# Surrogate-model predictions

When ZrOSe (P2_13, #198) is calculated with ML-r²SCAN+rVV10, the isotopically pure average lattice thermal conductivity at 300 K (r2SCAN, BTE) is 9 W/(m K).